Within ML-r2SCAN, Ti$_{3}$C$_{2}$H$_{2}$ [R$\bar{3}$m] is found to have a modulus of elasticity in tension of 357 GPa. Within ML-r2SCAN, BaCdO$_{3}$Sr [Pnnm] is found to have a modulus of elasticity in tension of 99 GPa. LiY2GaSe4 [Pmn21] was studied in ML-r2SCAN, where its modulus of elasticity in tension equals 62 GPa. AuTc [P4/nmm] was studied in ML-r2SCAN+rVV10, where its modulus of elasticity in tension equals 168 GPa.